Estimates from a network trained on simulations for known or invented materials.

C$_3$In$_2$N$_6$ [C2/m], at 300 K; ML-r2SCAN meta-GGA; heat-capacity-weighted mean anharmonic linewidth relative to frequency (%): 2.50
F$_{22}$LuMn$_7$ [C2/c]; ML-r²SCAN+U; vibrational Helmholtz energy A$_{vib}$ at 50 K: 51.6 meV atom⁻¹
TaB/4H-SiC(0001); ML-r²SCAN with HSE06 band edges (remark: this method failed a lab check); hole injection barrier: 1.86 eV
Na$_6$O$_{12}$Ru [R$\bar{3}$], at 300 K; ML-r2SCAN meta-GGA; κ$_L$ along c: 1.52 W/m-K
CuErF$_5$ [C2/c]; ML-r2SCAN meta-GGA (remark: 4f levels left out); predicted E$_g$ (with SOC): 1.65 eV
Ga$_{12}$Ho$_3$Ti$_7$Y [P$\bar{6}$m2]; ML-r2SCAN meta-GGA; figure of merit ρλ along the optimal transport axis: 22.3 ×10⁻¹⁶ Ω m²
Ni2Cu3Zn3 [Pmmm]; ML-r2SCAN meta-GGA; longitudinal sound velocity: 5.15 km s⁻¹
Au$_2$CoCu$_2$Y [P4/mmm]; ML-r2SCAN meta-GGA; volume-normalized absorption cross section of a small nanosphere in water (700–1350 nm): 4.44 μm²/μm³
Sn2Ge7Si6 [C2221]; ML-r2SCAN meta-GGA; ΔE to next CB: 0.02 eV
FeSbSe [P2$_1$/c], interstitial hydrogen, in the growth that favours it most; ML-r²SCAN with HSE06 band edges (remark: further charges may be stable); formation energy (charge +1, Fermi level at VBM): 0.70 eV
Pt$_4$Si$_4$Sr$_2$Y [Immm]; ML-r2SCAN meta-GGA; √⟨v_F²⟩: 4.96 ×10⁵ m/s
CaRh$_4$Zn [Pmma], (100) surface plane; ML-r2SCAN meta-GGA; tensile surface stress τ averaged over in-plane directions: 1.44 N/m
N$_2$Ni$_7$Y [Fm$\bar{3}$m]; ML-r2SCAN meta-GGA; abs((N_↑ − N_↓)/(N_↑ + N_↓)) at E$_F$: 34.9 %
IPbSbSeTe [P321]; ML-r²SCAN shifted to the HSE06 gap + spin-orbit coupling; n(589 nm): 4.61
AlGa$_2$La$_6$ [Immm]; ML-r2SCAN meta-GGA; √⟨v_F²⟩: 1.78 ×10⁵ m/s
KAlPS5 [C2/m]; ML-r²SCAN+rVV10; predicted smallest direct gap: 2.55 eV